{"formula": "CoBi3O6", "sg": "R3", "xc": "ML-r²SCAN+U", "integrated intensity of the strongest infrared absorption band [km/mol]": 2344}
{"formula": "Sr5Nb4O15", "sg": "P-3c1", "xc": "ML-DFT (r2SCAN)", "integrated intensity of the strongest infrared absorption band [km/mol]": 5908}
{"formula": "Sr2Al2GeO7", "sg": "P2_1", "xc": "ML-DFT (r2SCAN)", "integrated intensity of the strongest infrared absorption band [km/mol]": 744}
{"formula": "Fr3(B12H12)Br", "sg": "R-3m", "xc": "ML-DFT (r2SCAN)", "integrated intensity of the strongest infrared absorption band [km/mol]": 1945}
{"formula": "KCsSiO3", "sg": "Pna2_1", "xc": "ML-DFT (r2SCAN)", "integrated intensity of the strongest infrared absorption band [km/mol]": 663}
{"formula": "Sr3CaIrO6", "sg": "R-3c", "xc": "ML-PBEsol+U", "integrated intensity of the strongest infrared absorption band [km/mol]": 1820}
{"formula": "SmZrO3Cl", "sg": "C2/m", "xc": "ML-DFT (r2SCAN)", "integrated intensity of the strongest infrared absorption band [km/mol]": 1149}
{"formula": "Tl3Mn2Cl7", "sg": "I4/mmm", "xc": "ML-r²SCAN+U+rVV10 and HSE06", "integrated intensity of the strongest infrared absorption band [km/mol]": 738}
{"formula": "FrBiO2", "sg": "C2/c", "xc": "ML-DFT (r2SCAN)", "integrated intensity of the strongest infrared absorption band [km/mol]": 1119}
{"formula": "GeCoF5", "sg": "C2/c", "xc": "ML-r²SCAN+U and HSE06", "integrated intensity of the strongest infrared absorption band [km/mol]": 550}
{"formula": "Zn3In2Se6", "sg": "R3", "xc": "ML-r²SCAN+rVV10 and r²SCAN", "integrated intensity of the strongest infrared absorption band [km/mol]": 383}
{"formula": "AgTiO6", "sg": "P-1", "xc": "ML-r²SCAN and HSE06", "integrated intensity of the strongest infrared absorption band [km/mol]": 2109}
{"formula": "Y2Ti3Co3Ni2O14", "sg": "P3", "xc": "ML-r²SCAN+U and HSE06", "integrated intensity of the strongest infrared absorption band [km/mol]": 4476}
{"formula": "Na2S5", "sg": "Cmcm", "xc": "ML-r²SCAN+rVV10 and r²SCAN", "integrated intensity of the strongest infrared absorption band [km/mol]": 173}
{"formula": "KBi", "sg": "P-62m", "xc": "ML-r²SCAN+rVV10 and r²SCAN", "integrated intensity of the strongest infrared absorption band [km/mol]": 32.5}
{"formula": "KUTaS6", "sg": "P6_122", "xc": "ML-r²SCAN+rVV10 and r²SCAN", "integrated intensity of the strongest infrared absorption band [km/mol]": 1324}